Learned estimates of DFT results for known or invented materials

When the fluorine vacancy (VF) in tetragonal ZnF2 in P4_2/mnm, No. 136 is calculated with ML-HSE06 (remark: further charges may be stable), the transition level ε(+/0) measured from the VBM is 5.0 eV.

When a promethium dopant on a strontium site (PmSr) in tetragonal SrZnAsF in P4/nmm, No. 129 is calculated with ML-HSE06 (remark: further charges may be stable; 4f levels left out), the transition level ε(+/0) measured from the VBM is 1.4 eV.

When antisite bismuth on the indium sublattice (BiIn) in tetragonal Ba2BiInSe5 in I-4, No. 82 is calculated with ML-HSE06 (remark: further charges may be stable), the transition level ε(+/0) measured from the VBM is 0.3 eV.

When the nitrogen vacancy (VN) in trigonal C2H12B2N2 in P321, No. 150 is calculated with ML-HSE06 (remark: further charges may be stable), the transition level ε(+/0) measured from the VBM is 2.7 eV.

When a phosphorus dopant on a sulfur site (PS) in monoclinic Ga2S3 in Cc, No. 9 is calculated with ML-HSE06 (remark: further charges may be stable), the transition level ε(+/0) measured from the VBM is 0.3 eV.

When Na on Al's site in NaAlO2 in Pna21 is calculated with ML-HSE06 (remark: further charges may be stable), the transition level ε(+/0) measured from the VBM is 0.8 eV.

We ran ML-DD-RSH-CAM on antisite yttrium on the strontium sublattice (YSr) in tetragonal SrY2MgS5 in I4/m, No. 87 (remark: further charges may be stable) and found that its transition level ε(+/0) measured from the VBM is 2.9 eV.

We ran ML-HSE06 on a cerium-on-palladium substitution in O$_5$PdSe$_2$ in C2/c, monoclinic (remark: further charges may be stable) and found that its transition level ε(+/0) measured from the VBM is 2.2 eV.

We ran ML-DD-RSH-CAM on the hydrogen interstitial (H_i) in orthorhombic BaSnS3 in Pnma, No. 62 (remark: further charges may be stable) and found that its transition level ε(+/0) measured from the VBM is 1.9 eV.

When an indium self-interstitial (In_i) in rhombohedral GdIn7O12 in R-3, No. 148 is calculated with ML-DD-RSH-CAM (remark: further charges may be stable), the transition level ε(+/0) measured from the VBM is 4.1 eV.

When a palladium dopant on a copper site (PdCu) in triclinic Cu2WO4 in P-1, No. 2 is calculated with ML-HSE06 (remark: further charges may be stable), the transition level ε(+/0) measured from the VBM is 0.7 eV.

When an oxygen self-interstitial (O_i) in tetragonal NaLi3SnO4 in I4_1/a, No. 88 is calculated with ML-r²SCAN with HSE06 band edges (remark: further charges may be stable), the transition level ε(+/0) measured from the VBM is 1.1 eV.

When the arsenic vacancy (VAs) in orthorhombic Sr3As4 in Fdd2, No. 43 is calculated with ML-HSE06 (remark: further charges may be stable), the transition level ε(+/0) measured from the VBM is 1.1 eV.

We ran ML-r²SCAN with HSE06 band edges on interstitial H in AlWO4 in C2/m (remark: further charges may be stable) and found that its transition level ε(+/0) measured from the VBM is 1.7 eV.

We ran ML-HSE06 on a lead dopant on a thallium site (PbTl) in orthorhombic CdTlAs in Pnma, No. 62 (remark: further charges may be stable) and found that its transition level ε(+/0) measured from the VBM is 0.3 eV.

We ran ML-DD-RSH-CAM on Mo on V's site in V2O3(SeO3)2 in P21/c (remark: further charges may be stable) and found that its transition level ε(+/0) measured from the VBM is 2.4 eV.

We ran ML-DD-RSH-CAM on the hydrogen interstitial (H_i) in cubic ZrCoAl in F-43m, No. 216 (remark: further charges may be stable) and found that its transition level ε(+/0) measured from the VBM is 0.8 eV.

When a selenium self-interstitial (Se_i) in monoclinic Sr5SeS3O in C2/m, No. 12 is calculated with ML-DD-RSH-CAM (remark: further charges may be stable), the transition level ε(+/0) measured from the VBM is 1.0 eV.

When the hydrogen interstitial (H_i) in scheelite-type RbIO4 is calculated with ML-r²SCAN with HSE06 band edges (remark: further charges may be stable), the transition level ε(+/0) measured from the VBM is 2.9 eV.

We ran ML-HSE06 on the oxygen vacancy (VO) in tetragonal Be2IrO4 in I-42d, No. 122 (remark: further charges may be stable) and found that its transition level ε(+/0) measured from the VBM is 0.9 eV.

We ran ML-r²SCAN+rVV10 with HSE06 band edges on a tungsten dopant on a hafnium site (WHf) in rhombohedral Hf3ZrS8 in R-3m, No. 166 (remark: further charges may be stable) and found that its transition level ε(+/0) measured from the VBM is 1.0 eV.

We ran ML-r²SCAN with HSE06 band edges on a samarium dopant on a strontium site (SmSr) in monoclinic Sr2Be5As2P4 in P2_1, No. 4 (remark: further charges may be stable; 4f levels left out) and found that its transition level ε(+/0) measured from the VBM is 0.8 eV.

When a palladium self-interstitial (Pd_i) in orthorhombic Ta2Pd3S8 in Pbam, No. 55 is calculated with ML-r²SCAN with HSE06 band edges (remark: further charges may be stable), the transition level ε(+/0) measured from the VBM is 0.6 eV.

When P on Al's site in BeAl4P4Se in Pmn21 is calculated with ML-HSE06 (remark: further charges may be stable), the transition level ε(+/0) measured from the VBM is 1.5 eV.

When a vanadium dopant on a silicon site in monoclinic Si2SeS3 in Cm, No. 8 is calculated with ML-r²SCAN+rVV10 with HSE06 band edges (remark: further charges may be stable), the transition level ε(+/0) measured from the VBM is 0.5 eV.

When a chlorine dopant on a selenium site (ClSe) in monoclinic Ag3NbSe4 in C2/m, No. 12 is calculated with ML-r²SCAN+rVV10 with HSE06 band edges (remark: further charges may be stable), the transition level ε(+/0) measured from the VBM is 0.8 eV.

We ran ML-DD-RSH-CAM on the oxygen vacancy (VO) in monoclinic Bi6Ti3SeO18 in P2_1, No. 4 (remark: further charges may be stable) and found that its transition level ε(+/0) measured from the VBM is 3.5 eV.

When interstitial N in HfZr2N4 in I-42d is calculated with ML-HSE06 (remark: further charges may be stable), the transition level ε(+/0) measured from the VBM is 0.6 eV.

When S on Fe's site in Al2FeCu6Se3S4 in C2 is calculated with ML-r²SCAN+rVV10 with HSE06 band edges (remark: further charges may be stable), the transition level ε(+/0) measured from the VBM is 0.3 eV.

When the selenium vacancy (VSe) in orthorhombic BaYCuSe3 in Cmcm, No. 63 is calculated with ML-DD-RSH-CAM (remark: further charges may be stable), the transition level ε(+/0) measured from the VBM is 1.7 eV.

When an oxygen self-interstitial (O_i) in orthorhombic TiOF2 in Pca2_1, No. 29 is calculated with ML-DD-RSH-CAM (remark: further charges may be stable), the transition level ε(+/0) measured from the VBM is 3.5 eV.

When a nitrogen dopant on a selenium site (NSe) in monoclinic TeSe5 in C2, No. 5 is calculated with ML-r²SCAN+rVV10 with HSE06 band edges (remark: further charges may be stable), the transition level ε(+/0) measured from the VBM is 0.1 eV.